La3SrGe2(111) [No. 123] by ML-DFT (PBEsol) → workfunction 2.85 eV
Co5MgY12(010) [No. 71] by ML-r2SCAN meta-GGA → workfunction 2.91 eV
AuSn2Ce(110) [No. 123] by ML-r2SCAN meta-GGA → workfunction 3.74 eV
Al3ZnCa5(0001) [No. 193] by ML-DFT (PBEsol) → workfunction 2.90 eV
Ta6CuN4(01-14) [No. 164] by ML-r2SCAN meta-GGA → workfunction 3.79 eV
TaDyN2(102) [No. 62] by ML-r2SCAN meta-GGA → workfunction 2.67 eV
Ra3La(221) [No. 221] by ML-r2SCAN meta-GGA → workfunction 2.43 eV
V7Ti [I4/mmm], (001) surface by ML-r2SCAN meta-GGA → workfunction 3.67 eV
PtIrCa2(101) [No. 123] by ML-r2SCAN meta-GGA → workfunction 3.00 eV
IrMgO4(11-1) [No. 14] by ML-r2SCAN meta-GGA → workfunction 6.60 eV
InVMg3(100) [No. 65] by ML-r2SCAN meta-GGA → workfunction 3.73 eV
Co21FeGa2Al36(100) [No. 123] by ML-r2SCAN meta-GGA → workfunction 4.44 eV